Within ML-r2SCAN+rVV10, melt-quenched amorphous Si-Zr-W-O (cation ratio Si:Zr:W = 45:30:25) (remark: a learned potential made the glass) is found to have a Young's modulus (Y) of 57 GPa.